# A fitted model's guesses for possibly hypothetical materials (not first-principles results)

Formula; Space group; System; Theory; Energy of formation with atoms fixed at their unrelaxed positions [eV]
V6AlAsC3; P4/m, #83; v_C[0] defect, C-rich limit; ML-DFT (r2SCAN); 2.0